A fitted model's guesses for possibly hypothetical materials (not simulated directly).

- triclinic Mg5Sb4O15 (#1): ML-PBE0 estimated bandgap energy 4.64 eV
- Cs2AlIrH6 (P-3m1): ML-HSE06 estimated bandgap energy 2.95 eV
- monoclinic K4CoTeO6 (#5): ML-HSE06 estimated bandgap energy 3.33 eV
- triclinic Cu8Ga7MoO16 (#1): ML-HSE06 estimated bandgap energy 0.53 eV
- AgAuO2 (I4122): ML-HSE06 estimated bandgap energy 1.63 eV
- tetragonal Ta4Nb8GaRe2Pd (#129): ML-HSE06 estimated bandgap energy 0.00 eV
- tetragonal Ca2Cd3Se5 (#119): ML-HSE06 estimated bandgap energy 2.30 eV
- trigonal Ni6P3Rh3Se4S8 (#164): ML-HSE06 estimated bandgap energy 0.30 eV